Task: estimate the ML-r2SCAN with spin–orbit coupling result for H6MnRa2Se6 (space group P2_1/c, No. 14).
Answer: spin-orbit-induced spin splitting in the conduction band 0.0 meV

Q: What does ML-r2SCAN shifted to the HSE06 gap give for Ba2HfO18TeW4 (space group P2_1, No. 4)?
A: The threshold energy for direct absorption of 1 per micrometer is 4.52 eV.

Q: What does ML-r2SCAN+U shifted to the HSE06 gap give for Ca2CuCdFe2F14 (space group C2/c)?
A: The ideal solar cell efficiency for a 0.5 μm thick absorber with direct absorption only is 0.1 %.

Q: What does ML-r²SCAN give for As3GaO12Zr2 (01-12) (space group R-3c, No. 167) (from the bulk band edges)?
A: The electron affinity is 2.74 eV.